According to ML-r2SCAN+U, sodium aluminum dioxide (NaAlO2) in R-3m has an average phonon frequency of 417 cm⁻¹.
According to ML-r2SCAN, Ag4 La2 Mg3 Pt1(010) surface in Pm has an azimuthally averaged tensile surface stress of 0.54 N/m.
At the ML-r2SCAN level, Al11 Te1 Ti1 in C2/m shows a plasma frequency along the direction where it is lowest of 3.99 eV.
According to ML-r2SCAN+rVV10, Dy2 S1 Se2 in Immm has a vibrational Helmholtz energy A_vib at 1000 K of -437 meV per atom.
At the ML-r2SCAN with spin–orbit coupling level, Na1 O2 Sc1 in C2/c shows a CB spin splitting of 0.0 meV.
At the ML-r2SCAN+rVV10 level, PdNb3S6 in R-3 shows a vibrational Helmholtz energy A_vib at 600 K of -102 meV per atom.
According to ML-r2SCAN, Ca4 In1 Zn3 in I4/mmm has an ε_2^inter(2 eV) of 10.8.
At the ML-r2SCAN+U level, Mn2P4O13 in P21/c shows a largest atomic magnetic moment of 3.31 μ_B.